Surrogate-model predictions

Task: estimate the estimated r2SCAN+rVV10 result for Pnma Pt2Ge3(100) on R-3m KErS2(0001) (remark: this method failed a lab check: work of separation).
Answer: work of separation W$_{sep}$ 0.41 J/m2

Task: estimate the estimated r2SCAN+rVV10 result for the ScB$_{12}$ (110) (Fm-3m)/RbLuO$_2$ (10-14) (R-3m) interface (remark: this method failed a lab check: work of separation).
Answer: work of separation W$_{sep}$ 1.5 J/m2